Rough figures, taken from calculations and perturbed at random

o-HfO2 (Pca2_1), pair made of nitrogen substituting for oxygen and scandium substituting for hafnium by approximate HSE06 hybrid DFT (remark: the host may rearrange around N_O–Sc_Hf(+4); N_O–Sc_Hf(+4) may not be converged; the host may rearrange around N_O(+5); N_O(+5) may not be converged) -> binding energy (positive if they attract) (N_O(+5) + Sc_Hf(-1) → N_O–Sc_Hf(+4)) 1.54 eV